According to ML-r2SCAN, MnBi2S4 [No. 227] has a bulk modulus of 59 GPa.
According to ML-r2SCAN with HSE06 band edges, AuGa on top of Si (111) (remark: this method failed a lab check) has an electron barrier of 0.74 eV.
According to ML-r2SCAN, Mo44Fe27Si5P24 metallic glass (at.%) (remark: a learned potential made the glass; the modulus is about 15% above a fully relaxed glass's) has a Young's modulus of 175 GPa.
According to ML-r2SCAN, ZrSi2 on top of GaN (0001) has an interface energy of 0.62 J/m².
According to ML-r2SCAN+rVV10, ML phosphorene contacted by Ru (10-10) has a unrelaxed work of separation of 5.21 J/m².
At the ML-r2SCAN with HSE06 band edges level, interstitial H in MnGaO2 [P-43m] (remark: further charges may be stable) shows a transition level above valence band (0/-1) of 1.10 eV.
According to ML-r2SCAN with HSE06 band edges, N on O's site in Bi2S6O21 [P-1] (remark: further charges may be stable) has a transition level above valence band (0/-1) of 1.98 eV.
At the ML-r2SCAN level, FeCoNi9Pd3Pt2 [No. 164] shows a formation energy of -0.04 eV/atom.
At the ML-r2SCAN+rVV10 level, cubic Cu3TaSe4 (110) on a hexagonal Li3As (0001) substrate (remark: this method failed a lab check) shows a work of separation of 0.91 J/m².
According to ML-r2SCAN+rVV10, C15H13IN2OS [No. 2] has a hole mass of 8.0 m_e.
At the ML-r2SCAN level, amorphous SiO2/HfO2 with a mixed-oxide dipole layer (75% Sn, 25% Dy) (remark: a learned potential made the glass; this method failed a lab check; the HfO2 is largely crystalline) shows a threshold shift of -0.101 V.
At the ML-r2SCAN with HSE06 band edges level, ZrAl3 on top of ZnTe (001) (remark: this method failed a lab check) shows an electron barrier of 1.07 eV.
At the ML-r2SCAN level, TiW2Mn2N [No. 38] shows a phonon-limited resistivity at 300 K of 91 μΩ cm.
At the ML-r2SCAN level, Ni2C [Pnnm] shows a plasma frequency of 4.41 eV.
According to ML-HSE06+SOC, In0.5Al0.4375Ga0.0625As/Al0.5625Ga0.4375As0.375Sb0.625 on InP(001) (remark: this method failed a lab check) has an electron barrier from the first layer into the second of 0.63 eV.
According to ML-HSE06 on a learned potential's paths, diffusion of interstitial bismuth in BiV3O9 [No. 11] (ion charge: 3, path: the easiest) has a migration barrier of 1.19 eV.
At the ML-r2SCAN level, MgCr8Ni7O32 [P63mc] shows a formation energy of -1.66 eV/atom.
At the ML-r2SCAN level, Ca2Ni3RhSn4 [No. 115] shows a formation energy of -0.46 eV/atom.
At the ML-r2SCAN+rVV10 level, AcBiO2Te [No. 107] shows a formation energy of -2.21 eV/atom.
At the ML model of a dielectric-dependent hybrid+SOC level, the BaZr0.75Ti0.25O3/LaScO3 heterojunction on a (001) SrTiO3 substrate (remark: this method failed a lab check) shows a hole barrier from the first layer into the second of -0.25 eV.
According to ML-r2SCAN, V_Si (q = 0) in RbSi2P3 [No. 15] (under silicon-rich conditions) has a formation energy of 2.16 eV.
At the ML-r2SCAN level, Ni2Ge on top of ZnSe (001) shows an interface energy of 1.32 J/m².
According to ML-r2SCAN+rVV10, C6H8CuN10O2 [No. 14] has a predicted band gap of 1.67 eV.
At the ML-r2SCAN level, CdAl4P4S(111) surface [No. 4] shows an ionization energy of 5.91 eV.
At the ML model of the study of adsorption in HSE06+D4 (starting from r2SCAN's structures) level, Cu2SnTe3(101) surface [No. 44] shows an adsorption energy of H by HSE06+D4 of -0.05 eV.
According to ML-r2SCAN+rVV10, a-(In2O3)0.42(Ga2O3)0.34(Na2O)0.17(Al2O3)0.07 (remark: a learned potential made the glass) has a Young's modulus of 95 GPa.
At the ML-r2SCAN with HSE06 band edges level, V_Pb in Ag2BePbS4 [No. 82] (in the growth limit that most favours this defect) (remark: further charges may be stable) shows a formation energy with Fermi level in mid gap of 2.03 eV.
According to ML-HSE06, Se_F in C8H4F3N [No. 14] (remark: further charges may be stable) has a transition level above valence band (+1/0) of 1.32 eV.
According to ML-r2SCAN with HSE06's shift, a-(In2O3)0.471(WO3)0.382(ZnO)0.147 (remark: a learned potential made the glass; this method failed a lab check) has a predicted Tauc gap of 3.45 eV.
According to ML-r2SCAN+rVV10 with HSE06 band edges, hexagonal Pt2B (0001) deposited on cubic BAs (110) (remark: this method failed a lab check) has an electron barrier of 1.41 eV.
At the ML-r2SCAN+rVV10 with HSE06 band edges level, Pm-3m YPd3(111) on R-3m Sb2Te3(0001), fit 2 (remark: this method failed a lab check) shows an electron barrier of -0.20 eV.
At the ML-HSE06 level, C28H28Na2Br2N6S2(01-1) surface [No. 2] (from the bulk band edges) shows an ionization energy of 5.63 eV.